Task: estimate the ML model of a dielectric-dependent hybrid with spin–orbit coupling result for the KTa0.5Sb0.5O3/PbHfO3 interface, (001) orientation, at the in-plane lattice constant of La0.5Y0.5ScO3 (remark: this method failed a lab check).
Answer: barrier height for holes going from KTa0.5Sb0.5O3 to PbHfO3 -1.27 eV

Task: estimate the ML model of a dielectric-dependent hybrid with spin–orbit coupling result for the β-Al0.75In0.25GaO3/β-Al1.25In0.5Ga0.25O3 interface, (010) orientation, at the in-plane lattice constant of β-Al0.75In0.5Ga0.75O3 (remark: this method failed a lab check).
Answer: barrier height for holes going from β-Al0.75In0.25GaO3 to β-Al1.25In0.5Ga0.25O3 0.19 eV

Task: estimate the ML model of a dielectric-dependent hybrid with spin–orbit coupling result for the PbGeO3/PbSn0.25Ti0.75O3 interface, (001) orientation, at the in-plane lattice constant of SrTiO3 (remark: this method failed a lab check).
Answer: barrier height for holes going from PbGeO3 to PbSn0.25Ti0.75O3 -0.26 eV

Task: estimate the ML model of a dielectric-dependent hybrid with spin–orbit coupling result for β-Al0.25In0.5Ga1.25O3/β-AlIn0.25Ga0.75O3 on β-Al0.75Ga1.25O3(001) (remark: this method failed a lab check).
Answer: barrier height for holes going from β-Al0.25In0.5Ga1.25O3 to β-AlIn0.25Ga0.75O3 0.37 eV

Q: What does an ML model of a dielectric-dependent hybrid with spin–orbit coupling give for the YGaO3/PbHf0.5Ti0.5O3 interface, (001) orientation, at the in-plane lattice constant of LaScO3 (remark: this method failed a lab check)?
A: The barrier height for holes going from YGaO3 to PbHf0.5Ti0.5O3 is -0.97 eV.

Q: What does an ML model of a dielectric-dependent hybrid with spin–orbit coupling give for β-In0.25Ga1.75O3/β-In0.5Ga1.5O3 on β-Ga2O3(010) (remark: this method failed a lab check)?
A: The barrier height for holes going from β-In0.25Ga1.75O3 to β-In0.5Ga1.5O3 is -0.07 eV.

Q: What does an ML model of a dielectric-dependent hybrid with spin–orbit coupling give for the Ca0.5Pb0.5HfO3/K0.5Ag0.5TaO3 interface, (001) orientation, at the in-plane lattice constant of Sr0.5Pb0.5HfO3 (remark: this method failed a lab check)?
A: The barrier height for holes going from Ca0.5Pb0.5HfO3 to K0.5Ag0.5TaO3 is 0.66 eV.

Q: What does an ML model of a dielectric-dependent hybrid with spin–orbit coupling give for the β-(Al0.75Ga0.25)2O3/β-Al0.5In0.25Ga1.25O3 interface, (010) orientation, at the in-plane lattice constant of β-Al0.25In0.25Ga1.5O3 (remark: this method failed a lab check)?
A: The barrier height for holes going from β-Al1.5Ga0.5O3 to β-Al0.5In0.25Ga1.25O3 is -0.22 eV.